Estimates, from a fitted model

# ML-estimated band gap [eV]; ML-estimated thermal conductivity κ [W m⁻¹ K⁻¹]; ML-estimated highest Γ-point phonon frequency [cm-1]
BiAs3Sr3S12 = 2.1 0.84 450
TbNbS4 = 1.6 1.66 421
Ge0.08Sn0.92S [Pnma] = 1.1 1.04 298
Ga3NdNa9RbSe11 = 2.6 0.69 282
Tm2H6IrCl8O22 = 2.9 1.56 2106
Bi3RbCl2O4 = 3.1 0.87 581
Gd4NaSe4I3 = 1.8 0.74 218
W0.8Mo0.2O2 = 1.0 12.5 765